Within ML-r2SCAN+U shifted to the HSE06 gap, VTi2CuO8 (Cmmm) is found to have a refractive index at long wavelengths of 2.90.
Li3Pd4O8 (C2/m) was studied in ML-r2SCAN+U shifted to the HSE06 gap, where its refractive index at long wavelengths equals 2.74.
Within ML-r2SCAN+rVV10 shifted to the HSE06 gap, PoCl3F (C2/m) is found to have a refractive index at long wavelengths of 2.07.
Within ML-r2SCAN shifted to the HSE06 gap + SOC, Ir2Ti2O7 (Ima2) is found to have a refractive index at long wavelengths of 2.86.
Within ML-r2SCAN shifted to the HSE06 gap, Rb3Ba3Co3CuAuO10 (C2/c) is found to have a refractive index at long wavelengths of 1.97.
Within ML-r2SCAN+rVV10 shifted to the HSE06 gap, La2Gd3YAl6Se12 (P2/m) is found to have a refractive index at long wavelengths of 3.05.
Fr2NbSCl5 (Cm) was studied in ML-r2SCAN+rVV10 shifted to the HSE06 gap, where its refractive index at long wavelengths equals 1.95.
Within ML-r2SCAN+rVV10 shifted to the HSE06 gap, Fr2SnSb2 (Ibam) is found to have a refractive index at long wavelengths of 2.74.